Surrogate-model predictions

1. ThRh3 (111) [Pm-3m] on a CuAu3 (111) [Pm-3m] substrate: surrogate r2SCAN+rVV10 work of separation (WoS) 3.19 J/m2
2. Ta2C (10-10) [P-3m1] on a GeTe (100) [Fm-3m] substrate: surrogate r2SCAN+rVV10 (remark: this method failed a lab check: work of separation) work of separation (WoS) 3.43 J/m2